Surrogate-model predictions

β-Si3N4, one S atom in place of a host N atom next to one P atom in place of a host N atom / ML-estimated HSE06 (remark: shallow levels aren't counted) / ε(+1/-1) referenced to the valence band edge 4.31 eV
zinc-blende GaAs (F-43m), S at an As site paired with an extra, interstitial Fe atom / ML-predicted HSE06 / binding energy (positive if they attract) (S_As(+1) + Fe_i(+1) → S_As–Fe_i(+2)) -0.38 eV
monoclinic HfO2, substitutional Al on the Hf site next to a vacancy left by a missing Hf atom / surrogate HSE06 (remark: shallow levels aren't counted) / -3/-5 ionization level above the VBM 2.46 eV
α-Al2O3 (R-3c), complex of substitutional C on the Al site and one Cr atom in an interstitial position at nearest-neighbour separation / ML-estimated HSE06 / binding energy for C_Al(+1) + Cr_i(+3) → C_Al–Cr_i(+4) 0.41 eV
diamond cubic Si (Fd-3m), Ca on Si's site next to N on Si's site / ML-estimated HSE06 / binding energy associated with Ca_Si(0) + N_Si(0) → Ca_Si–N_Si(0) 2.49 eV
TiSi2 (Fddd), O_i, C54 / estimated r2SCAN / kinetic barrier to long-range diffusion 1.15 eV
4H-SiC, first-neighbour pair formed by the Ag_Si substitutional defect and C at a site normally held by Si / ML-HSE06 (remark: shallow levels aren't counted) / energy of the -1/-2 transition above the valence band top 1.73 eV
α-quartz SiO2, Se_i^0 / surrogate HSE06 / hopping barrier for long-range diffusion 0.63 eV
diamond, one Zn atom in place of a host C atom with Au at a site normally held by C as its nearest neighbour / ML-estimated HSE06 (remark: shallow levels aren't counted) / E(0/-1) − E_VBM 2.33 eV
ceria (CeO2) (Fm-3m), Be on Ce's site next to C on Ce's site / surrogate HSE06 (remark: shallow levels aren't counted) / thermodynamic +4/+3 level above the valence band 0.46 eV
BN (F-43m), interstitial Co diffusion, zinc-blende, charge 0 / ML-r2SCAN / migration barrier 0.74 eV
hafnon, HfSiO4, Si vacancy as a nearest neighbour of substitutional Ga on the Si site / estimated HSE06 / binding energy evaluated at the valence band's top 0.53 eV
rutile SnO2, nearest-neighbor pair of a vacancy on the Sn site and a Ni atom occupying a Sn site / surrogate HSE06 / pair binding energy (Ni_Sn(-2) + v_Sn(0) → Ni_Sn–v_Sn(-2)) 1.1 eV
β-Ga2O3, substitutional tungsten on the gallium sublattice paired with an extra, interstitial gallium atom / surrogate HSE06 / neutral-state association energy 1.05 eV
ZrO2, vacancy-mediated Si_Zr (V_Zr partner) carrying total charge -4, tetragonal / estimated r2SCAN / migration barrier 3.26 eV
bixbyite Y2O3, 1NN complex of Ag at a site normally held by Y with Hf at a site normally held by Y / ML-HSE06 (remark: shallow levels aren't counted) / transition level above valence band (-1/-2) 5.59 eV